Neural-network predictions for materials that may not exist:

HSSc in I41md was studied in ML-r2SCAN meta-GGA, where its bulk modulus equals 103 GPa. Within ML-r2SCAN+rVV10, Fr2I6Zr in Fm-3m is found to have a mean electron effective mass of 1.73 m_e.